Learned estimates of DFT results for possibly hypothetical materials (not first-principles results)

monolayer PdSe2 on Re(10-10)
functional: ML-r2SCAN+rVV10 with HSE06 band edges
remark: this method failed a lab check
barrier height Φ_Bn: 1.26 eV

Zn (10-10)/monolayer MoS2 contact
functional: ML-r2SCAN+rVV10 with HSE06 band edges
remark: this method failed a lab check
barrier height Φ_Bn: 0.47 eV

TiS2/monolayer GaTe contact
functional: ML-r2SCAN+rVV10 with HSE06 band edges
remark: this method failed a lab check
barrier height Φ_Bn: 1.81 eV

NiTe2/monolayer WS2 contact
functional: ML-r2SCAN+rVV10 with HSE06 band edges
remark: this method failed a lab check
barrier height Φ_Bn: 0.84 eV

Hf (0001)/monolayer Sb2Te3 contact
functional: ML-r2SCAN+rVV10 with HSE06 band edges
remark: this method failed a lab check
barrier height Φ_Bn: -0.17 eV

Ti (11-20)/monolayer GaS contact
functional: ML-r2SCAN+rVV10 with HSE06 band edges
remark: this method failed a lab check
barrier height Φ_Bn: 1.74 eV

monolayer WS2 on Nb2CS2
functional: ML-r2SCAN+rVV10 with HSE06 band edges
remark: this method failed a lab check
barrier height Φ_Bn: 1.76 eV

monolayer Bi2Te3 on TiSe2
functional: ML-r2SCAN+rVV10 with HSE06 band edges
remark: this method failed a lab check
barrier height Φ_Bn: 0.26 eV

CuZn (110)/monolayer SnO contact
functional: ML-r2SCAN+rVV10 with HSE06 band edges
remark: this method failed a lab check
barrier height Φ_Bn: 1.44 eV

Pt3Sn (111)/monolayer PtSe2 contact
functional: ML-r2SCAN+rVV10 with HSE06 band edges
remark: this method failed a lab check
barrier height Φ_Bn: 0.95 eV

Cu (100)/monolayer ZrS2 contact
functional: ML-r2SCAN+rVV10 with HSE06 band edges
remark: this method failed a lab check
barrier height Φ_Bn: 0.37 eV

Ga (010)/monolayer α-In2Se3 (tetrahedral In down) contact
functional: ML-r2SCAN+rVV10 with HSE06 band edges
remark: this method failed a lab check
barrier height Φ_Bn: 0.32 eV

Mg (10-10)/monolayer WSi2N4 contact
functional: ML-r2SCAN+rVV10 with HSE06 band edges
remark: this method failed a lab check
barrier height Φ_Bn: 0.44 eV

monolayer BiOBr on ZrTe2
functional: ML-r2SCAN+rVV10 with HSE06 band edges
remark: this method failed a lab check
barrier height Φ_Bn: 0.13 eV

monolayer PtTe2 on TaC(100)
functional: ML-r2SCAN+rVV10 with HSE06 band edges
remark: this method failed a lab check
barrier height Φ_Bn: 0.53 eV

monolayer BiOI on graphite
functional: ML-r2SCAN+rVV10 with HSE06 band edges
remark: this method failed a lab check
barrier height Φ_Bn: -0.15 eV

monolayer SnS2 on Ga(010)
functional: ML-r2SCAN+rVV10 with HSE06 band edges
remark: this method failed a lab check
barrier height Φ_Bn: 0.77 eV

Co (10-10)/monolayer GaSe contact
functional: ML-r2SCAN+rVV10 with HSE06 band edges
remark: this method failed a lab check
barrier height Φ_Bn: 0.76 eV

Y (0001)/monolayer PtTe2 contact
functional: ML-r2SCAN+rVV10 with HSE06 band edges
remark: this method failed a lab check
barrier height Φ_Bn: 0.98 eV

monolayer WSSe (Se side down) on AuIn2(111)
functional: ML-r2SCAN+rVV10 with HSE06 band edges
remark: this method failed a lab check
barrier height Φ_Bn: 0.87 eV

Co (0001)/monolayer arsenene contact
functional: ML-r2SCAN+rVV10 with HSE06 band edges
remark: this method failed a lab check
barrier height Φ_Bn: 0.74 eV

Nb (110)/monolayer α-In2Se3 (tetrahedral In down) contact
functional: ML-r2SCAN+rVV10 with HSE06 band edges
remark: this method failed a lab check
barrier height Φ_Bn: 0.49 eV

CoSi2 (110)/monolayer ZrSe2 contact
functional: ML-r2SCAN+rVV10 with HSE06 band edges
remark: this method failed a lab check
barrier height Φ_Bn: 0.34 eV

monolayer PtSe2 on In(101)
functional: ML-r2SCAN+rVV10 with HSE06 band edges
remark: this method failed a lab check
barrier height Φ_Bn: 0.62 eV